Task: estimate the ML-r²SCAN and r²SCAN+rVV10 result for La2TeS2 (space group P4mm).
Answer: static relative permittivity 16.7

Task: estimate the ML-r2SCAN meta-GGA result for TaHfBiO6 (space group P312, no. 149).
Answer: static relative permittivity 69

Task: estimate the ML-r²SCANh result for SnSb2O7 (space group Pnna, no. 52).
Answer: static relative permittivity 10.5

Q: What does ML-r²SCAN and HSE06 give for Zn3Mg4Ca9F32 (space group P-1, no. 2)?
A: The static relative permittivity is 8.5.